Surrogate-model predictions

{"formula": "hexagonal TaN", "sg": "#187", "case": "vacancy-assisted diffusion of substitutional chlorine on tantalum sites, WC-type", "xc": "estimated r²SCAN", "migration barrier [eV]": 4.03}
{"formula": "TiO2", "sg": "I41/amd", "case": "F migration by the vacancy mechanism, anatase, on O's site, paired with a vacancy of O, charge +1", "xc": "estimated HSE06", "migration barrier [eV]": 2.43}
{"formula": "monoclinic Al2O3", "sg": "#12", "case": "vacancy-assisted diffusion of substitutional carbon on oxygen sites, θ-phase, doubly positive", "xc": "surrogate r²SCAN", "migration barrier [eV]": 2.87}
{"formula": "trigonal SiO2", "sg": "#154", "case": "hafnium interstitial migration, α-quartz, singly positive", "xc": "ML-predicted r²SCAN", "migration barrier [eV]": 1.14}
{"formula": "hexagonal ZnO", "sg": "#186", "case": "rhenium interstitial migration, wurtzite, doubly positive", "xc": "ML-predicted HSE06", "migration barrier [eV]": 1.18}
{"formula": "cubic GaSb", "sg": "#216", "case": "vacancy-assisted diffusion of substitutional molybdenum on gallium sites, zinc-blende, singly positive", "xc": "surrogate r²SCAN", "migration barrier [eV]": 1.74}
{"formula": "cubic CaF2", "sg": "#225", "case": "vacancy-assisted diffusion of substitutional germanium on calcium sites, fluorite-type, doubly negative", "xc": "estimated r²SCAN", "migration barrier [eV]": 1.7}
{"formula": "LiTaO3", "sg": "R3c", "case": "Au migration by the interstitial mechanism, rhombohedral, charge +1", "xc": "surrogate HSE06", "migration barrier [eV]": 1.32}
{"formula": "C", "sg": "Fd-3m", "case": "Ag migration by the interstitial mechanism, diamond-cubic, charge +1", "xc": "surrogate r²SCAN", "migration barrier [eV]": 0.73}
{"formula": "cubic Rh", "sg": "#225", "case": "vacancy-assisted diffusion of substitutional zirconium on rhodium sites, fcc", "xc": "estimated r²SCAN", "migration barrier [eV]": 1.87}
{"formula": "cubic Nb", "sg": "#229", "case": "helium interstitial migration, bcc", "xc": "ML-predicted r²SCAN", "migration barrier [eV]": 0.32}
{"formula": "Ga2O3", "sg": "C2/m", "case": "Pd migration by the interstitial mechanism, β-phase, charge +2", "xc": "surrogate HSE06", "migration barrier [eV]": 0.84}
{"formula": "hexagonal Co", "sg": "#194", "case": "vacancy-assisted diffusion of substitutional boron on cobalt sites, hcp", "xc": "estimated r²SCAN", "migration barrier [eV]": 0.76}
{"formula": "hexagonal WS2", "sg": "#194", "case": "arsenic interstitial migration, bulk 2H, singly positive", "xc": "ML-estimated HSE06", "migration barrier [eV]": 0.78}
{"formula": "cubic ZnSe", "sg": "#216", "case": "carbon interstitial migration, zinc-blende, doubly negative", "xc": "ML-r²SCAN", "migration barrier [eV]": 1.05}
{"formula": "monoclinic InGaZnO4", "sg": "#10", "case": "iron interstitial migration, ordered crystalline, singly positive", "xc": "estimated HSE06", "migration barrier [eV]": 0.39}
{"formula": "hexagonal BeO", "sg": "#186", "case": "indium interstitial migration, wurtzite, triply positive", "xc": "estimated HSE06", "migration barrier [eV]": 1.95}
{"formula": "tetragonal SnO", "sg": "#129", "case": "tantalum interstitial migration, tetragonal, singly positive", "xc": "estimated r²SCAN", "migration barrier [eV]": 1.33}
{"formula": "cubic AlAs", "sg": "#216", "case": "bismuth interstitial migration, zinc-blende, singly positive", "xc": "estimated r²SCAN", "migration barrier [eV]": 1.24}
{"formula": "cubic Ge", "sg": "#227", "case": "selenium interstitial migration, diamond-cubic, doubly negative", "xc": "ML-predicted r²SCAN", "migration barrier [eV]": 1.12}
{"formula": "tetragonal SrTiO3", "sg": "#140", "case": "hydrogen interstitial migration, tetragonal, singly negative", "xc": "ML-r²SCAN", "migration barrier [eV]": 0.88}
{"formula": "orthorhombic HfO2", "sg": "#29", "case": "carbon interstitial migration, polar orthorhombic, net charge 0", "xc": "ML-estimated r²SCAN", "migration barrier [eV]": 1.34}
{"formula": "GaN", "sg": "P63mc", "case": "Se migration by the vacancy mechanism, wurtzite, on N's site, paired with a vacancy of N, charge 0", "xc": "estimated HSE06", "migration barrier [eV]": 4.65}
{"formula": "cubic CdTe", "sg": "#216", "case": "phosphorus interstitial migration, zinc-blende, triply positive", "xc": "surrogate r²SCAN", "migration barrier [eV]": 0.96}
{"formula": "InGaAs2", "sg": "P-4m2", "case": "Mn migration by the interstitial mechanism, ordered zinc-blende, charge 0", "xc": "surrogate HSE06", "migration barrier [eV]": 0.38}
{"formula": "hexagonal WSe2", "sg": "#194", "case": "arsenic interstitial migration, bulk 2H, singly negative", "xc": "ML-estimated r²SCAN", "migration barrier [eV]": 1.1}
{"formula": "rhombohedral YOF", "sg": "#166", "case": "hafnium interstitial migration, rhombohedral, doubly positive", "xc": "surrogate HSE06", "migration barrier [eV]": 2.15}
{"formula": "cubic In2O3", "sg": "#206", "case": "chlorine interstitial migration, bixbyite, triply positive", "xc": "surrogate HSE06", "migration barrier [eV]": 1.85}
{"formula": "cubic ZnTe", "sg": "#216", "case": "phosphorus interstitial migration, zinc-blende, singly positive", "xc": "surrogate HSE06", "migration barrier [eV]": 0.61}
{"formula": "rhombohedral LaAlO3", "sg": "#167", "case": "silicon interstitial migration, rhombohedral, doubly positive", "xc": "surrogate r²SCAN", "migration barrier [eV]": 1.78}
{"formula": "cubic Sc2O3", "sg": "#206", "case": "antimony interstitial migration, bixbyite, triply positive", "xc": "estimated r²SCAN", "migration barrier [eV]": 1.83}
{"formula": "ZrO2", "sg": "P42/nmc", "case": "Si migration by the interstitial mechanism, tetragonal, charge 0", "xc": "estimated HSE06", "migration barrier [eV]": 1.31}